Estimated by a model fitted to DFT

At the ML-HSE06 level, the C-on-Si substitution adjacent to a single Fe atom replacing Si in low quartz (SiO2) shows a stabilization energy of the pair in C_Si(0) + Fe_Si(+1) → C_Si–Fe_Si(+1) of 0.75 eV.
At the ML-HSE06 level, boron at a hafnium site next to substitutional phosphorus on the hafnium sublattice in polar orthorhombic HfO2 shows a complex binding energy, B_Hf(+1) + P_Hf(+1) → B_Hf–P_Hf(+2) of 1.01 eV.
According to estimated HSE06, Si in place of one B atom next to Sn substituting for B in bulk hexagonal BN has a neutral complex dissociation energy of 1.63 eV.
According to estimated HSE06, the nearest-neighbour configuration of C on the Zr sublattice and a single F atom replacing O in m-ZrO2 has a pair binding energy (C_Zr(+1) + F_O(+1) → C_Zr–F_O(+2)) of 0.51 eV.